# Output of a DFT surrogate (not simulated directly)

RhBi contact on 4H-SiC(0001) / ML-r2SCAN with HSE06 band edges (remark: this method failed a lab check) / electron barrier: 1.31 eV
TaAl<sub>3</sub> contact on c-BN(001) / ML-r2SCAN with HSE06 band edges (remark: this method failed a lab check) / electron barrier: 2.99 eV
Lu5Si3 on Si(111), with segregated Zn / ML-r2SCAN with HSE06 band edges (remark: this method failed a lab check) / electron barrier: 0.26 eV
Ca<sub>5</sub>Si<sub>3</sub> contact on O-terminated diamond(111) / ML-r2SCAN with HSE06 band edges (remark: this method failed a lab check) / electron barrier: 3.64 eV
MgAu contact on ZnO(0001) / ML-r2SCAN with HSE06 band edges (remark: this method failed a lab check) / electron barrier: -0.36 eV
RhSi contact on InAlP<sub>2</sub>(110) / ML-r2SCAN with HSE06 band edges (remark: this method failed a lab check) / electron barrier: 1.13 eV
Ca<sub>5</sub>Sb<sub>3</sub> contact on AlN(0001) / ML-r2SCAN with HSE06 band edges (remark: this method failed a lab check) / electron barrier: 1.70 eV
V contact on c-BN(110) / ML-r2SCAN with HSE06 band edges (remark: this method failed a lab check) / electron barrier: 3.17 eV
ZrGe contact on diamond(111) / ML-r2SCAN with HSE06 band edges (remark: this method failed a lab check) / electron barrier: 3.97 eV
ZrOs contact on Si(110), with Te segregated at the interface / ML-r2SCAN with HSE06 band edges (remark: this method failed a lab check) / electron barrier: 0.20 eV
Nb<sub>3</sub>Pt contact on InAlAs<sub>2</sub>(110) / ML-r2SCAN with HSE06 band edges (remark: this method failed a lab check) / electron barrier: 0.48 eV
Zr2Pd on Si(001) / ML-r2SCAN with HSE06 band edges (remark: this method failed a lab check) / electron barrier: 0.27 eV
PtIn<sub>2</sub> contact on InP(110) / ML-r2SCAN with HSE06 band edges (remark: this method failed a lab check) / electron barrier: 0.45 eV
VN on AlGaN2(000-1) / ML-r2SCAN with HSE06 band edges (remark: this method failed a lab check) / electron barrier: 2.19 eV
Zr<sub>2</sub>Cu contact on AlSb(110) / ML-r2SCAN with HSE06 band edges (remark: this method failed a lab check) / electron barrier: 0.77 eV
LaGa2 on InGaAs2(110) / ML-r2SCAN with HSE06 band edges (remark: this method failed a lab check) / electron barrier: -0.18 eV
TiNi<sub>2</sub>Ga contact on AlN(000-1) / ML-r2SCAN with HSE06 band edges (remark: this method failed a lab check) / electron barrier: 2.24 eV
NbCo2Ga on Si(111), with segregated P / ML-r2SCAN with HSE06 band edges (remark: this method failed a lab check) / electron barrier: 0.37 eV
Ga on c-BN(001) / ML-r2SCAN with HSE06 band edges (remark: this method failed a lab check) / electron barrier: 3.12 eV
Pd<sub>3</sub>Sn contact on 3C-SiC(110) / ML-r2SCAN with HSE06 band edges (remark: this method failed a lab check) / electron barrier: 0.65 eV
ScP on diamond(001) / ML-r2SCAN with HSE06 band edges (remark: this method failed a lab check) / electron barrier: 4.19 eV
Pt<sub>2</sub>Si contact on SiGe(001) / ML-r2SCAN with HSE06 band edges (remark: this method failed a lab check) / electron barrier: 0.81 eV
CaMg<sub>2</sub> contact on ZnO(10-10) / ML-r2SCAN with HSE06 band edges (remark: this method failed a lab check) / electron barrier: -0.17 eV
NiZn on 3C-SiC(001) / ML-r2SCAN with HSE06 band edges (remark: this method failed a lab check) / electron barrier: 0.64 eV
Mo<sub>3</sub>Si contact on F-terminated diamond(110) / ML-r2SCAN with HSE06 band edges (remark: this method failed a lab check) / electron barrier: 0.85 eV
ScCu2Ga on GaN(0001) / ML-r2SCAN with HSE06 band edges (remark: this method failed a lab check) / electron barrier: 1.01 eV
Ti<sub>5</sub>Sn<sub>3</sub> contact on O-terminated diamond(111) / ML-r2SCAN with HSE06 band edges (remark: this method failed a lab check) / electron barrier: 3.20 eV
CoGa<sub>3</sub> contact on AlP(001) / ML-r2SCAN with HSE06 band edges (remark: this method failed a lab check) / electron barrier: 0.65 eV
WNi<sub>4</sub> contact on diamond(111) / ML-r2SCAN with HSE06 band edges (remark: this method failed a lab check) / electron barrier: 4.37 eV
IrSn2 on Si(110) / ML-r2SCAN with HSE06 band edges (remark: this method failed a lab check) / electron barrier: 0.67 eV
MgIn on Si(111) / ML-r2SCAN with HSE06 band edges (remark: this method failed a lab check) / electron barrier: 0.55 eV
HfAl<sub>3</sub> contact on AlN(10-10) / ML-r2SCAN with HSE06 band edges (remark: this method failed a lab check) / electron barrier: 2.40 eV